Surrogate-model predictions

compound & symmetry & system & method & result \\
\hline
BeO & P63mc & Re_int carrying total charge 0, wurtzite & surrogate r2SCAN & migration energy 1.67 eV \\
bulk 2H-WS2 & - & Ta interstitial in the -1 charge state & ML-predicted HSE06 & long-range migration barrier 1.48 eV \\
Ga2O3 & - & Mn(i) carrying total charge 0, β-phase & ML-predicted r2SCAN & migration barrier 0.09 eV \\
zinc-blende ZnSe & - & As_Se with a neighbouring V_Se in the +1 charge state & ML-r2SCAN & long-range migration barrier 1.62 eV \\
SiGe, ordered as zinc blende (the real alloy is random) & - & +1 state of La on interstitial sites & estimated HSE06 & hopping barrier for long-range diffusion 1.76 eV \\
ZrN & Fm-3m & vacancy-mediated selenium diffusion, rock-salt, on N's site, paired with a vacancy of N & estimated r2SCAN & rate-limiting migration barrier 3.94 eV \\
SiC & - & -2 state of Cr_C + V_C complex, 4H & estimated HSE06 & activation energy for migration 4.51 eV \\
fluorite CaF2 & - & interstitial Sn atoms carrying total charge +2 & ML-r2SCAN & activation energy for migration 1.72 eV \\
zincblende CdTe & F$\bar{4}$3m, No. 216 & diffusion of interstitial vanadium, q=+1 & estimated r²SCAN & migration barrier 0.74 eV \\
MoS2 & - & diffusing Al interstitials in charge state -1, bulk 2H & estimated r2SCAN & migration barrier 1.23 eV \\
ZnTe & - & vacancy-assisted As on Te sites (with V_Te) in charge state -1, zinc-blende & ML-estimated r2SCAN & migration barrier 1.98 eV \\
Y3Al5O12 & Ia-3d & Co atom at an interstitial site [+1], garnet & surrogate r2SCAN & energy barrier for diffusion (excluding formation) 0.74 eV \\